Surrogate-model predictions

Q: What does ML-predicted HSE06 give for the Be_Si-N_Si pair in 4H-SiC (space group P63mc)?
A: The pair binding energy at total charge 0 is 0.97 eV.

Q: What does surrogate HSE06 give for P on the O sublattice as a nearest neighbour of a single Cu interstitial in α-SnO (space group P4/nmm)?
A: The binding energy (positive if they attract) (P_O(-1) + Cu_i(+1) → P_O–Cu_i(0)) is 0.58 eV.

Q: What does ML-estimated r2SCAN give for the 0 state of Si atom at an interstitial site in ZrO2 (tetragonal)?
A: The migration energy is 1.38 eV.

Task: estimate the ML-estimated HSE06 result for a single O interstitial in the first coordination shell of a single F interstitial in α-GaN.
Answer: binding energy of the 0 complex 1.31 eV

Q: What does ML-HSE06 give for the O_N substitutional defect with Ta substituting for Al as its nearest neighbour in wurtzite AlN (space group P63mc) (remark: shallow levels aren't counted)?
A: The energy of the +1/0 transition above the valence band top is 4.38 eV.

Task: estimate the ML-HSE06 result for substitutional Sn on the Ti site as a nearest neighbour of the Sr_Ti substitutional defect in anatase TiO2 (space group I41/amd) (remark: shallow levels aren't counted).
Answer: +1/0 level, VBM-referenced 0.87 eV

Q: What does ML-predicted HSE06 give for a complex of a C_O substitution and a vacant oxygen site in quartz-type GeO2 (remark: shallow levels aren't counted)?
A: The +1/0 transition level relative to the CBM (downward) is 2.74 eV.

Q: What does estimated HSE06 give for the S_Ge-Mn_i pair in α-Ge?
A: The binding energy associated with S_Ge(0) + Mn_i(0) → S_Ge–Mn_i(0) is 1.31 eV.

Task: estimate the ML-HSE06 result for a Be_B substitution next to Ge on the B site in BN (space group F-43m).
Answer: binding energy (positive if they attract) (between neutral defects) 6.41 eV

Q: What does estimated r2SCAN give for vanadium interstitial migration in bulk 2H-molybdenum(IV) sulfide (q = +1)?
A: The migration barrier is 1.2 eV.

Task: estimate the ML-predicted HSE06 result for the S_O-Y_Sn pair in rutile SnO2 (space group P42/mnm) (remark: shallow levels aren't counted).
Answer: transition level above valence band (+3/+1) 1.34 eV

Q: What does surrogate HSE06 give for Ga occupying one Ge site paired with an interstitial H atom at nearest-neighbour distance in SiGe, ordered as zinc blende (the real alloy is random)?
A: The fixed-charge binding energy for Ga_Ge(-1) + H_i(-1) → Ga_Ge–H_i(-2) is -0.33 eV.

Q: What does ML-HSE06 give for Mo on Ga's site next to Se on O's site in β-Ga2O3?
A: The stabilization energy of the pair in Mo_Ga(+2) + Se_O(0) → Mo_Ga–Se_O(+2) is 0.02 eV.

Q: What does surrogate HSE06 give for substitutional Pd on the C site and an interstitial Cu atom side by side in cubic diamond (C)?
A: The binding energy, neutral complex from neutral partners is 3.32 eV.

Q: What does ML-estimated HSE06 give for Ag on Si's site next to a vacancy of Si in diamond cubic Si (space group Fd-3m)?
A: The pair binding energy for a Fermi level at mid-gap is 3.18 eV.

Q: What does surrogate HSE06 give for the 1NN complex of the Na interstitial with Ti substituting for Si in orthorhombic Si2N2O (remark: shallow levels aren't counted)?
A: The location of ε(-1/-2) above the valence band edge is 6.4 eV.